Estimates for ideal, clean interfaces

At the surrogate r²SCAN+rVV10 level, P4/mmm CuAu(110) on Cmcm FeAl6(100) shows a work of separation per unit area of 2.9 J m⁻².